Properties predicted by machine learning for known or invented materials (not first-principles results).

Calculations on intermetallic Y3Zn15Cr12Cu2 (space group C2/m) with ML-r²SCAN yield a formation enthalpy of -0.1 eV per atom.
Calculations on intermetallic Y5PbSn2 (space group I4/mcm) with ML-r²SCAN yield a formation enthalpy of -0.8 eV per atom.